At the ML-DFT (r2SCAN) level, the (100) surface of RbKLiBiO3 (space group P21/m) shows an ionization energy of 3.9 eV. According to ML-RPBE, Ca₄NiSi(0 1 1) (space group Immm) has an O adsorption energy (RPBE) of -2.4 eV. At the ML-r2SCAN+U level, AgCoO₄Ru (space group Imma) (T = 300 K) shows an isotopically pure lattice thermal conductivity of 6 W m-1 K-1. At the ML-DFT (r2SCAN) level, SrPtGeO6 (space group Pm) shows a low-frequency dielectric constant of 19. According to ML-DFT (r2SCAN), Br₄H₄Mo₂Se₅Y₂ (space group Cmcm) has a high-frequency dielectric constant ε_∞ (r2SCAN) of 5.8. According to ML-r2SCAN and HSE06, SrPb2Br6·5H2O (space group C2/c) has a high-frequency dielectric constant of 3.5. At the ML-DFT (r2SCAN) level, MnNiPd₂ (space group P4/mmm) shows a K_0 of 166 GPa. At the ML-DFT (r2SCAN) level, B₃CNb₂(1 0 1) (space group Fmmm) shows a γ_surf of 2.1 J m⁻². According to ML-r2SCAN+rVV10, monolayer HfSe2 on IrTe2 has an unrelaxed work of separation W_sep of 0.3 J m⁻². According to ML-DFT (r2SCAN), Cl₄CuLa(0 1 0) (space group Cmcm) has an ionization energy of 6.0 eV. According to an ML model of a dielectric-dependent hybrid + SOC, the Sr₀.₅Pb₀.₅ZrO₃/BaTiO₃ interface (substrate: PbHfO₃(001)) (remark: this method failed a lab check) has a valence band offset E_v(first layer) − E_v(second layer) of 0.5 eV. According to ML-DFT (r2SCAN), Ag₄CaGaIn₂(101̄1) (space group R3̄m) has a vacuum work function of 3.8 eV.